# Machine-learning estimates (not simulated directly)

Compound, Space group, Method, Longitudinal sound speed [km/s]
Bi3Eu, "Pm-3m, No. 221", ML-r²SCAN, 2.6
NbTa2Ti3C6, "C2/m, No. 12", ML-r²SCAN, 8.3
Ni4Mn6MgGe2, "P4/nmm, No. 129", ML-r²SCAN, 5.1
Ga5Cr(BO3)6, P-1, ML-r²SCAN, 8.7
GaSnAg2Mg, "I4mm, No. 107", ML-r²SCAN, 3.5
Sc6TeSe5, "P-6m2, No. 187", ML-r²SCAN, 5.3
Li2Ca2Ta3I10, I4/mmm, ML-r²SCAN, 2.6
AlB2-type Zn2Sc, -, ML-r²SCAN, 5.4
SnCuNiAl, "F-43m, No. 216", ML-r²SCAN, 4.7
Zr3ScSn8B8, P4/mbm, ML-r²SCAN, 5.3
Ca7Ge6, Pnma, ML-r²SCAN, 4.9
InAgGaSr, "R3m, No. 160", ML-r²SCAN, 3.6
Ni4Fe3Mn, "Cccm, No. 66", ML-r²SCAN, 5.9
Ca16Al5In35Pt8, Amm2, ML-r²SCAN, 3.8
ZnRhLa4, "F-43m, No. 216", ML-r²SCAN, 3.2
TiCa2O4, "Fd-3m, No. 227", ML-r²SCAN, 8.0
NbNiTi2, "P4/mmm, No. 123", ML-r²SCAN, 5.5
Y3Rh2Zn2Si4, Immm, ML-r²SCAN, 6.0
PtZn2RuCa, "Imm2, No. 44", ML-r²SCAN, 4.2
Bi5La18As2P3Se6, "P21/c, No. 14", ML-r2SCAN+rVV10, 4.0
Chevrel phase Mo6TbSe8, -, ML-r²SCAN, 4.2
Zn4AgSc, "P6/mmm, No. 191", ML-r²SCAN, 4.5
InAg7F12, "R-3, No. 148", ML-r2SCAN+U, 3.2
ZrHf2S, "Cmcm, No. 63", ML-r²SCAN, 4.7
GaAlMgTe4, "I-4, No. 82", ML-r2SCAN+rVV10, 3.5
AgPtIn4, "P4/mmm, No. 123", ML-r²SCAN, 3.4
AsO, "Pbcn, No. 60", ML-r2SCAN+rVV10, 3.3
Pd8Ti, "I4/mmm, No. 139", ML-r²SCAN, 4.9
Th8Y5Ca4Ge3P11, "P3m1, No. 156", ML-r²SCAN, 4.8
LaAsTe, "I41md, No. 109", ML-r2SCAN+rVV10, 4.0
Mg3SrBaO, "Imm2, No. 44", ML-r²SCAN, 4.1
SrLaAg3, Cmcm, ML-r²SCAN, 3.1